Within ML-r²SCAN, WAl on a-ZrO₂ (remark: a learned potential made the glass; this method failed a lab check) is found to have a WF_eff of 3.7 eV.